Values estimated by a neural network for known or invented materials (not first-principles results)

Q: What does ML-r2SCAN with HSE06's shift give for melt-quenched amorphous Al-Si-O-N (cation ratio Al:Si = 62:38, N/(N+O) = 0.39) (remark: a learned potential made the glass; this method failed a lab check)?
A: The predicted Tauc-plot optical bandgap is 5.03 eV.

Q: What does ML-r2SCAN with HSE06's shift give for amorphous Ta96Ti4 oxide (remark: a learned potential made the glass; this method failed a lab check)?
A: The predicted Tauc-plot optical bandgap is 4.60 eV.

Q: What does ML-r2SCAN with HSE06's shift give for amorphous Cu92Se8 oxide (remark: a learned potential made the glass; this method failed a lab check)?
A: The predicted Tauc-plot optical bandgap is 3.26 eV.

Task: estimate the ML-r2SCAN with HSE06's shift result for melt-quenched amorphous ScHfTaOx (Sc:Hf:Ta = 41:33:26) (remark: a learned potential made the glass; this method failed a lab check).
Answer: predicted Tauc-plot optical bandgap 4.99 eV

Task: estimate the ML-r2SCAN with HSE06's shift result for melt-quenched amorphous ZrLuBaOx (Zr:Lu:Ba = 64:31:5) (remark: a learned potential made the glass; this method failed a lab check).
Answer: predicted Tauc-plot optical bandgap 5.19 eV

Task: estimate the ML-r2SCAN with HSE06's shift result for melt-quenched amorphous BSiSrOx (B:Si:Sr = 72:17:11) (remark: a learned potential made the glass; this method failed a lab check).
Answer: predicted Tauc-plot optical bandgap 7.29 eV

Q: What does ML-r2SCAN with HSE06's shift give for amorphous As87Al13 oxynitride with 38% N (remark: a learned potential made the glass; this method failed a lab check)?
A: The predicted Tauc-plot optical bandgap is 3.43 eV.

Q: What does ML-r2SCAN with HSE06's shift give for melt-quenched amorphous GaTiOx (Ga:Ti = 57:43) (remark: a learned potential made the glass; this method failed a lab check)?
A: The predicted Tauc-plot optical bandgap is 4.26 eV.

Q: What does ML-r2SCAN with HSE06's shift give for melt-quenched amorphous aluminum lead oxide (Pb/(Al+Pb) = 0.23) (remark: a learned potential made the glass; this method failed a lab check)?
A: The predicted Tauc-plot optical bandgap is 3.98 eV.

Q: What does ML-r2SCAN with HSE06's shift give for amorphous Mn96Sc4 oxynitride with 50% N (remark: a learned potential made the glass; this method failed a lab check)?
A: The predicted Tauc-plot optical bandgap is 2.91 eV.

Q: What does ML-r2SCAN with HSE06's shift give for amorphous Ca94Y4Ba2 oxide (remark: a learned potential made the glass; this method failed a lab check)?
A: The predicted Tauc-plot optical bandgap is 4.28 eV.

Task: estimate the ML-r2SCAN with HSE06's shift result for melt-quenched amorphous Si–As–S (19 at.% Si, 30 at.% As and 51 at.% S) (remark: a learned potential made the glass; this method failed a lab check).
Answer: predicted Tauc-plot optical bandgap 2.09 eV

Q: What does ML-r2SCAN with HSE06's shift give for melt-quenched amorphous Al-La-O-N (cation ratio Al:La = 64:36, N/(N+O) = 0.17) (remark: a learned potential made the glass; this method failed a lab check)?
A: The predicted Tauc-plot optical bandgap is 4.49 eV.

Q: What does ML-r2SCAN with HSE06's shift give for amorphous In34Ge10Se56 (remark: a learned potential made the glass; this method failed a lab check)?
A: The predicted Tauc-plot optical bandgap is 1.11 eV.

Q: What does ML-r2SCAN with HSE06's shift give for amorphous Nb52Co48 oxide (remark: a learned potential made the glass; this method failed a lab check)?
A: The predicted Tauc-plot optical bandgap is 4.00 eV.

Q: What does ML-r2SCAN with HSE06's shift give for amorphous Si38In9Se53 (remark: a learned potential made the glass; this method failed a lab check)?
A: The predicted Tauc-plot optical bandgap is 1.78 eV.

Task: estimate the ML-r2SCAN with HSE06's shift result for melt-quenched amorphous AlMgOx (Al:Mg = 65:35) (remark: a learned potential made the glass; this method failed a lab check).
Answer: predicted Tauc-plot optical bandgap 5.03 eV

Task: estimate the ML-r2SCAN with HSE06's shift result for melt-quenched amorphous NbGeWOx (Nb:Ge:W = 48:28:24) (remark: a learned potential made the glass; this method failed a lab check).
Answer: predicted Tauc-plot optical bandgap 4.19 eV

Q: What does ML-r2SCAN with HSE06's shift give for amorphous Al68Hf22Zr10 oxide (remark: a learned potential made the glass; this method failed a lab check)?
A: The predicted Tauc-plot optical bandgap is 5.68 eV.

Q: What does ML-r2SCAN with HSE06's shift give for melt-quenched amorphous TeInHfOx (Te:In:Hf = 49:39:12) (remark: a learned potential made the glass; this method failed a lab check)?
A: The predicted Tauc-plot optical bandgap is 3.62 eV.

Task: estimate the ML-r2SCAN with HSE06's shift result for melt-quenched amorphous silicon germanium boron oxide (Ge/(Si+Ge+B) = 0.11, B/(Si+Ge+B) = 0.05) (remark: a learned potential made the glass; this method failed a lab check).
Answer: predicted Tauc-plot optical bandgap 6.59 eV

Q: What does ML-r2SCAN with HSE06's shift give for amorphous Si58Al16Ca16Mo10 oxide (remark: a learned potential made the glass; this method failed a lab check)?
A: The predicted Tauc-plot optical bandgap is 4.64 eV.

Task: estimate the ML-r2SCAN with HSE06's shift result for melt-quenched amorphous AlMgHfOx (Al:Mg:Hf = 67:23:10) (remark: a learned potential made the glass; this method failed a lab check).
Answer: predicted Tauc-plot optical bandgap 5.65 eV

Q: What does ML-r2SCAN with HSE06's shift give for amorphous P90Bi10 oxide (remark: a learned potential made the glass; this method failed a lab check)?
A: The predicted Tauc-plot optical bandgap is 5.85 eV.

Task: estimate the ML-r2SCAN with HSE06's shift result for amorphous Bi56Zr36Ti8 oxide (remark: a learned potential made the glass; this method failed a lab check).
Answer: predicted Tauc-plot optical bandgap 3.50 eV

Task: estimate the ML-r2SCAN with HSE06's shift result for melt-quenched amorphous TiNbSiOx (Ti:Nb:Si = 75:14:11) (remark: a learned potential made the glass; this method failed a lab check).
Answer: predicted Tauc-plot optical bandgap 4.10 eV

Q: What does ML-r2SCAN with HSE06's shift give for melt-quenched amorphous HfAlSiOx (Hf:Al:Si = 64:27:9) (remark: a learned potential made the glass; this method failed a lab check)?
A: The predicted Tauc-plot optical bandgap is 5.69 eV.

Task: estimate the ML-r2SCAN with HSE06's shift result for melt-quenched amorphous YGeWHfOx (Y:Ge:W:Hf = 36:34:20:10) (remark: a learned potential made the glass; this method failed a lab check).
Answer: predicted Tauc-plot optical bandgap 4.51 eV

Task: estimate the ML-r2SCAN with HSE06's shift result for amorphous As5Ge2Se93 (remark: a learned potential made the glass; this method failed a lab check).
Answer: predicted Tauc-plot optical bandgap 1.50 eV

Task: estimate the ML-r2SCAN with HSE06's shift result for melt-quenched amorphous silicon germanium hafnium oxide (Ge/(Si+Ge+Hf) = 0.25, Hf/(Si+Ge+Hf) = 0.19) (remark: a learned potential made the glass; this method failed a lab check).
Answer: predicted Tauc-plot optical bandgap 5.90 eV

Task: estimate the ML-r2SCAN with HSE06's shift result for melt-quenched amorphous TiZrMgOx (Ti:Zr:Mg = 66:28:6) (remark: a learned potential made the glass; this method failed a lab check).
Answer: predicted Tauc-plot optical bandgap 4.15 eV

Task: estimate the ML-r2SCAN with HSE06's shift result for melt-quenched amorphous Sb–Te–Se–S (27 at.% Sb, 8 at.% Te, 46 at.% Se and 19 at.% S) (remark: a learned potential made the glass; this method failed a lab check).
Answer: predicted Tauc-plot optical bandgap 1.15 eV